formula & space group & functional & predicted band gap [eV] \\
\hline
LiMgIn3Cl12 & R-3c & ML-DFT-HSE06 & 4.57 \\
K$_{3}$AgSe$_{2}$ & R$\bar{3}$c & ML-DD-r²SCANH with spin-orbit coupling & 4.10 \\
ordered K$_{0.75}$Na$_{0.25}$Si & P2$_{1}$/c & ML-DFT-HSE06 & 1.95 \\
barium hexafluorotitanate & R$\bar{3}$m & ML-DFT-HSE06 & 6.62 \\
Li2Mo3S4 & P1 & ML-DFT-HSE06 & 2.17 \\
CsScHf$_{3}$Zr$_{8}$N$_{16}$ & R$\bar{3}$m & ML-DFT-HSE06 & 2.22 \\
phosphoryl fluoride & P2$_{1}$/c & ML-DFT-HSE06 & 9.02 \\
Ag$_{2}$Ga$_{2}$SnO$_{6}$ & C2/m & ML-DFT-HSE06 & 2.35 \\
Li$_{2}$CeAs$_{2}$ & P$\bar{3}$m1 & ML-DFT-HSE06 & 1.29 \\
Rb2PbPaSe4 & P2/m & ML-DFT-HSE06 & 2.01 \\
Al$_{3}$SbTe$_{2}$ & P3m1 & ML-evGW0 & 1.80 \\
Lu$_{3}$VS$_{4}$ & R$\bar{3}$m & ML-DFT-HSE06 & 0.00 \\